Approximate values: calculated results with some random noise added.

In the approximate DFT-r2SCAN description of Te replacing As at the interface between In₀.₂₅Ga₀.₇₅As and the GaAs(001) substrate (1.56×10¹⁴ per cm²), the segregation energy E_seg from the GaAs interior is about -0.1 eV.
For Zr on Hf's site next to a vacancy of O in monoclinic HfO2 (P21/c), the approximate DFT-HSE06 E_b (neutral defects, positive if bound) is -0.1 eV.
With approximate r2SCAN+rVV10 with HSE06 band edges, the conduction band offset of the top layer with respect to the bottom layer for GaSe on PbFI is about 0.61 eV.
In the case of the Al–Si complex (Al(Ga)–Si(Ga)) in InGaZnO₄ (P2/m, an ordered alloy), the E_b (neutral defects, positive if bound) from approximate DFT-HSE06 is -0.1 eV.
Within the approximate r2SCAN with HSE06 band edges approximation, the Φ_Bn for an iridium/boron arsenide (110) Schottky junction (remark: this method failed a lab check: a barrier's change between two contacts on one III–V crystal; this method failed a lab check: a barrier's change between two nitrides or other such compounds on Si or Ge) takes the value about 1.7 eV.
Property: Φ_Bp; system: MAX-phase Ti₂GaN (0001)/orthorhombic CaNb₂O₄ (010) (remark: this method failed a lab check: a barrier's change between two metals on one substrate); approximate r2SCAN+rVV10 with HSE06 band edges value: about 0.08 eV.
The approximate r2SCAN (VASP, relaxed) value of the segregation energy ΔE_seg vs. bulk for B for Si in plane 1 (site 2, with 1 Ti and 4 Si as neighbours) at a contact of amorphous Ti0.33Si0.67 on Si, sample 3 is -0.25 eV.
The table lists the approximate DFT-r2SCAN grain boundary segregation energy per defect for a Σ27(115) grain boundary in Ir with P at interstitial site 1 as about -3.3 eV.
